Estimated by a model fitted to DFT

At the ML-HSE06 level, migration of the Hf$_\text{Si}$–Vac$_\text{Si}$ pair in 4H-SiC (4+ charge state) shows a migration barrier of 4.59 eV. At the ML-predicted HSE06 level, La on Hf's site next to a vacancy of Hf in HfO2 (Pca21) shows a binding energy (positive if they attract) (La_Hf(-1) + v_Hf(-2) → La_Hf–v_Hf(-3)) of 0.44 eV.